Estimates, from a fitted model

# ML-estimated band gap [electronvolts]; ML-estimated highest phonon frequency [cm⁻¹]; ML-estimated volume per atom [Å³]; ML-estimated melting point [kelvin]
sodium titanium oxide Na8TiO6 is 3.63 575 13.53 1259
LiSbSe2O7 is 4.32 879 13.41 957
Hg2P3I is 1.57 408 24.5 834
Al2SiAg2S6 is 3.38 584 21.0 1219
K3Mn3B3P2O14 is 4.85 1441 12.43 1317
SnSiGa2S6 is 2.45 585 22.9 1082
LiSb3PbSe6 is 0.86 257 26.3 883
GaAs0.6Sb0.4 is 0.80 261 24.9 1146
Si2.4Zr0.6N4 is 4.35 1073 10.99 2188
potassium barium selenide K4BaSe3 (I4/mcm) is 2.90 156 35.4 1254
Ba2Ca2Bi1.8Sb0.2S is 0.64 271 34.6 1600
zinc cadmium chloride Zn0.15Cd0.85Cl2 is 5.53 268 25.2 780
strontium yttrium cobalt oxide SrY2CoO5 is 2.29 724 13.14 2167
CsNd2Ag3S5 is 2.23 305 24.6 1340
gallium indium phosphide Ga0.8In0.2P is 2.24 377 21.3 1479
Cu1.25Ag0.75CdSnS4 is 1.42 350 22.3 1148
zinc cadmium arsenide Zn2CdAs2 is 0.55 213 20.6 1095
AgAlGe3Se8 is 2.16 398 25.4 949
barium thallium gallium selenide BaTlGa7Se12 is 2.42 299 26.4 1199
CdPrClO2 is 3.72 565 17.36 1622
gallium cobalt arsenide Ga0.96Co0.04As is 1.33 275 22.5 1351
P21/c K2Re3H3C3S4O6 is 2.79 2457 16.80 743
R-3 H7C4.5Er1.5NO2 is 4.26 3195 9.71 650
SrYMgTaO6 is 4.74 821 12.38 2419
Ba3Ag2(SnO4)2 is 2.79 648 16.14 1620
ZrS1.9Te0.1 is 1.39 341 23.2 1619
CBr3.94I0.06 is 3.34 959 31.5 278
Ba1.98Ca0.02ScCoO5 is 1.80 732 15.30 1917
KPPbO4 is 4.45 1045 15.51 1142
rubidium cesium zinc bromide Rb0.5Cs1.5ZnBr4 is 5.18 217 37.7 771
calcium oxide CaO6 is 2.07 1354 14.09 586
Y1.8Sb0.2S3 is 2.33 361 22.6 1688